Rough figures, taken from calculations and perturbed at random

Formula  Symmetry  Case  Theory  Binding energy with pair and constituents neutral [eV]
monoclinic ZrO2  P21/c  nearest-neighbor pair of a Ti_Zr substitution and a nitrogen atom occupying an oxygen site  approximate HSE06  0.61